Estimated by a model fitted to DFT

crystal  system  method  complex binding energy (energy cost of separating the pair) for neutral defects [eV]
low quartz (SiO2)  complex formed by vanadium in an interstitial position and O-site S  estimated HSE  0.52